# Estimates from a network trained on simulations (not first-principles results)

Calculations on K2LiYF6 [Fm-3m, cubic] with ML-r2SCAN meta-GGA yield a modulus of elasticity in shear of 24 GPa.

With ML-r2SCAN+rVV10, we obtain for amorphous Mg32Si21S47 (remark: a learned potential made the glass) a Young's modulus E of 50 GPa.